Machine-learning estimates for known or invented materials:

When K₅CoGeAs₅ (Cc, no. 9) is calculated with ML-r2SCAN, the clamped-ion dielectric permittivity ε(∞) is 7.43.

We ran ML-r2SCAN+rVV10 with HSE06 band edges on the cubic NaF(100)/orthorhombic Ag₂GeS₃(110) interface and found that its Ev(NaF) - Ev(Ag₂GeS₃) is -3.50 eV.